Crystal, Space group, System, Functional, Result
CsBeAlAsP, "Imm2, No. 44", temperature: 300, ML-r²SCAN+rVV10, "isotopically pure average lattice thermal conductivity at 300 K (r2SCAN, BTE) 4.8 W/m·K"
La3AgO5, Pbca, temperature: 300, ML-r2SCAN meta-GGA, "isotopically pure average lattice thermal conductivity at 300 K (r2SCAN, BTE) 1.95 W/m·K"
Cd₄OS₃, "Pmn2₁, No. 31", temperature: 300 K, ML-r2SCAN meta-GGA, kL (no isotope scattering) 5.5 W/m·K
CsAcCdSe3, Cmcm, -, ML-r²SCAN+rVV10, "isotopically pure average lattice thermal conductivity at 300 K (r2SCAN, BTE) 0.97 W/m·K"
Be₉As₂PN₉O₃, "I4̄2m, No. 121", -, ML-r²SCAN+rVV10, "isotopically pure average lattice thermal conductivity at 300 K (r2SCAN, BTE) 97 W/m·K"
PdPt₃S₄, "P4₂/m, No. 84", temperature: 300 K, ML-r²SCAN+rVV10, kL (no isotope scattering) 28.3 W/m·K
Cs₃Tl₂Sn₄, "Immm, No. 71", temperature: 300 K, ML-r2SCAN meta-GGA, kL (no isotope scattering) 0.258 W/m·K
BiRhSe, "P2₁3, No. 198", -, ML-r2SCAN meta-GGA, "isotopically pure average lattice thermal conductivity at 300 K (r2SCAN, BTE) 11.4 W/m·K"
Na₃Li₂HfScN₁₂, "Pmm2, No. 25", -, ML-r²SCAN+rVV10, "isotopically pure average lattice thermal conductivity at 300 K (r2SCAN, BTE) 2.58 W/m·K"
BaRaTeS, "P1̄, No. 2", temperature: 300, ML-r²SCAN+rVV10, "isotopically pure average lattice thermal conductivity at 300 K (r2SCAN, BTE) 2.33 W/m·K"
Sc₂Te₃, "P3̄1c, No. 163", temperature: 300, ML-r²SCAN+D4, "isotopically pure average lattice thermal conductivity at 300 K (r2SCAN, BTE) 3.3 W/m·K"
CuC₁₂N₄H₈Br₂, "P1̄, No. 2", -, ML-r2SCAN meta-GGA, "isotopically pure average lattice thermal conductivity at 300 K (r2SCAN, BTE) 1.53 W/m·K"
Ca₃Y₂In₃SbN₆, "Pm, No. 6", temperature: 300, ML-r2SCAN meta-GGA, "isotopically pure average lattice thermal conductivity at 300 K (r2SCAN, BTE) 4.6 W/m·K"
SnAl2WO8, P3121, at 300 K, ML-r²SCAN+U, kL (no isotope scattering) 5.9 W/m·K
Sr₃Ge₂Sb₄, "Pc, No. 7", temperature: 300 K, ML-r2SCAN meta-GGA, kL (no isotope scattering) 1.30 W/m·K
Sr₂IrNbO₆, "Fm3̄m, No. 225", temperature: 300 K, ML-r2SCAN meta-GGA, kL (no isotope scattering) 6.3 W/m·K